Output of a DFT surrogate for real and hypothetical materials (not simulated directly).

ML-r2SCAN+rVV10 run on amorphous Si11Ga68Te21 (remark: a learned potential made the glass) finished: E = 61 GPa
ML-r2SCAN run on amorphous WZr alloy (atomic ratio W:Zr = 86:14) (remark: a learned potential made the glass; the modulus is about 15% above a fully relaxed glass's) finished: E = 185 GPa
ML-r2SCAN+rVV10 run on a-Si12.2W10.6Al8.4O68.8 (remark: a learned potential made the glass) finished: E = 50.0 GPa
ML-r2SCAN+rVV10 run on a-La21.9W11.3O66.8 (remark: a learned potential made the glass) finished: E = 63 GPa
ML-r2SCAN+rVV10 run on a-Si23.3Y10.1P1.4O65.2 (remark: a learned potential made the glass) finished: E = 76 GPa
ML-r2SCAN run on amorphous FeW alloy (atomic ratio Fe:W = 53:47) (remark: a learned potential made the glass; the modulus is about 15% above a fully relaxed glass's) finished: E = 182 GPa
ML-r2SCAN+rVV10 run on a-MoSi (atomic ratio Mo:Si = 52:48, mass density 2.539 g cm⁻³) (remark: a learned potential made the glass) finished: E = 214 GPa
ML-r2SCAN+rVV10 run on a-Hf31.1La4.2O56.9N7.8 (remark: a learned potential made the glass) finished: E = 141 GPa
ML-r2SCAN run on amorphous WAlTaSi alloy (atomic ratio W:Al:Ta:Si = 49:37:6:8) (remark: a learned potential made the glass; the modulus is about 15% above a fully relaxed glass's) finished: E = 192 GPa
ML-r2SCAN+rVV10 run on a-Ge16.1Si13.9La5.7O56N8.4 (remark: a learned potential made the glass) finished: E = 75 GPa
ML-r2SCAN+rVV10 run on a-Si30.8Hf5O49.4N14.8 (remark: a learned potential made the glass) finished: E = 104 GPa
ML-r2SCAN+rVV10 run on a-SbSeS (atomic ratio Sb:Se:S = 28:65:7) (remark: a learned potential made the glass) finished: E = 18.7 GPa